Surrogate-model predictions

formula; theory; remark; work of separation W_sep [J/m²]
PtSe2 (0001)/PbF2 (111) interface; surrogate r2SCAN+rVV10; this method failed a lab check: work of separation; 0.31
Cr5B3 (001)/Sr2TiO4 (001) interface; surrogate r2SCAN+rVV10; this method failed a lab check: work of separation; 1.7
Pm-3m PrHg(110) on P-4m2 Si3Ge(110) [diamond structure (100)]; surrogate r2SCAN+rVV10; this method failed a lab check: work of separation; 2.18
Mo5Si3 (101)/Ir (111) interface; surrogate r2SCAN+rVV10; -; 5.16
CoGa3 (001)/Zr5Al3C (10-10) interface; surrogate r2SCAN+rVV10; -; 3.15
Pm-3m PrHg(110) on R-3m Ba2NF(10-14); surrogate r2SCAN+rVV10; this method failed a lab check: work of separation; 1.14
Pm-3m MgAu(100) on Ia-3 AgSbF6(100); surrogate r2SCAN+rVV10; this method failed a lab check: work of separation; 4.02
BaPd (010)/Co2MnAl (100) interface; surrogate r2SCAN+rVV10; -; 1.76
AlAsO4 (0001)/MoSe2 (0001) interface; surrogate r2SCAN+rVV10; -; 0.4
HoTl (100)/CaMoO4 (101) interface; surrogate r2SCAN+rVV10; this method failed a lab check: work of separation; 2.12
Pnma SrY2O4(100) on P63/mmc ScAl3C3(0001); surrogate r2SCAN+rVV10; -; 2.33
HfGe2 (021)/VTc (111) interface; surrogate r2SCAN+rVV10; -; 4.07
Be (10-10)/WSe2 (0001) interface; surrogate r2SCAN+rVV10; this method failed a lab check: work of separation; 0.38
Pm-3m HoMg(110) on P63/mmc Ta2AlC(0001); surrogate r2SCAN+rVV10; -; 3.33
Cu (111)/YNiBi (110) interface; surrogate r2SCAN+rVV10; this method failed a lab check: work of separation; 2.24
I4/mmm In(001) on I-42m Ag2BaGeS4(001); surrogate r2SCAN+rVV10; this method failed a lab check: work of separation; 0.71
Ni3Sn4 (100)/LaRh (010) interface; surrogate r2SCAN+rVV10; -; 2.22
TmIn3 (110)/MgPd (110) interface; surrogate r2SCAN+rVV10; -; 2.22
NbIr (110)/TbZn (100) interface; surrogate r2SCAN+rVV10; -; 3.91
CoAl (110)/BaGeF6 (11-20) interface; surrogate r2SCAN+rVV10; this method failed a lab check: work of separation; 0.48
NbP (103)/hexagonal Co (10-10) interface; surrogate r2SCAN+rVV10; -; 3.38
P4132 Ta3Al2C(110) on P63/mmc PtSb(10-10); surrogate r2SCAN+rVV10; -; 2.82
TiGe2 (010)/AlSb (111)B interface; surrogate r2SCAN+rVV10; this method failed a lab check: work of separation; 1.31
Na (110)/Ir4Si5 (001) interface; surrogate r2SCAN+rVV10; -; 1.58